Surrogate-model predictions

crystal	method	work of separation (WoS) [J/m2]
orthorhombic Ba$_2$PdF$_6$(100)/orthorhombic calcium titanate (010)	estimated r2SCAN+rVV10	1.27